La5Pd2As (I4/mcm) / ML-DFT (r2SCAN) / imaginary part of the interband dielectric function at 1.5 eV 23.1
Nb6P3S2Se (C2/m, #12) / ML-r²SCAN+rVV10 / imaginary part of the interband dielectric function at 1.5 eV 25.7